Rough figures, taken from calculations and perturbed at random.

Going by approximate r2SCAN+rVV10 with HSE06 band edges, the VBO (film relative to the substrate) for As2Te3(100) deposited on BaH2(001) should be about 0.5 eV.
Turning to F-43m BP(110) on F-43m HoAuSn(110) (remark: 4f levels left out), the approximate r2SCAN+rVV10 with HSE06 band edges VBO (film relative to the substrate) amounts to -1.1 eV.
Density functional theory with approximate r2SCAN+rVV10 with HSE06 band edges puts the VBO (film relative to the substrate) for AlGaAs2(001) [zincblende (100)] deposited on BaHfN2(001) at 0.78 eV.
The approximate r2SCAN+rVV10 with HSE06 band edges functional places the VBO (film relative to the substrate) for cubic ZrO2(110) deposited on ScNbO4(110) at -0.12 eV.
If approximate r2SCAN+rVV10 with HSE06 band edges is used for P-31m PbSb2O6(11-20) on P42/mnm TiO2(101), the resulting VBO (film relative to the substrate) is about 0.25 eV.
[approximate r2SCAN+rVV10 with HSE06 band edges] The VBO (film relative to the substrate) for Fm-3m SrO(100) on Ia-3 Dy2O3(110) (remark: 4f levels left out) is about 0.7 eV.
The approximate r2SCAN+rVV10 with HSE06 band edges prediction for the VBO (film relative to the substrate) of InGa3N4(010) [wurtzite (11-20)] deposited on ZnGeP2(100) is about -0.8 eV.
